Estimates for ideal, clean interfaces

Within ML-estimated r²SCAN+rVV10, Ag (111)/Ta3AlC2 (0001) is found to have a W_sep of 3.19 J m⁻². I-42d MgSiAs2(001) on Pm-3m Mg3NF3(100) was studied in ML-estimated r²SCAN+rVV10, where its W_sep equals 0.96 J m⁻².